Estimates, from a fitted model

# ML-estimated atomic volume [Å³]; ML-estimated ΔH_f [eV/atom]; ML-estimated bulk modulus [GPa]; ML-estimated Debye temperature [K]
Ag3As5H24O26 is 10.03 -1.1 31 300
strontium cobalt iodide (Sr5Co2I4) is 36.1 -1.0 20 145
K4FeBr6 is 32.3 -1.7 17 164
Br4H7O5S2Sb is 16.31 -0.77 13 182
BSCl3O2 (P-1) is 20.8 -1.1 9 190
Cu-Pt-Al compound CuPt4Al8 is 15.41 -0.8 160 376
Sr2BaTeO6 is 15.46 -2.6 110 373
lithium silver selenide (Li3Ag2Se3) is 19.55 -0.8 41 226
La3Pt2Se8Br is 25.0 -1.4 56 203
Zn3Ge2H4N6 (C2/m) is 11.89 -0.28 72 410
vanadium iron sulfide (VFeS) is 12.75 -0.70 140 496
calcium strontium osmium oxide (Ca3SrOsO6) is 13.25 -2.7 120 409
CsNb2PTe10 is 33.4 -0.40 19 140
H2C3ON3F3 is 10.88 -0.61 11 248
niobium thallium oxide (Nb11Tl4O30) is 13.85 -2.6 110 368
Ba2ZnTeO6 (Fm-3m) is 13.52 -2.4 140 390